crystal; symmetry; system; functional; remark; result
monoclinic Mg2HfO4; C2/m, monoclinic; H interstitial, in the growth limit that most favours this defect; ML-r²SCAN with HSE06 band edges; further charges may be stable; E_form at the VBM (q = +1) -2.07 eV
Rb3La14Cu7Au49; P-3m1; -; ML-r2SCAN; -; interband part of Im ε(ω) at a photon energy of 1.25 eV 26.2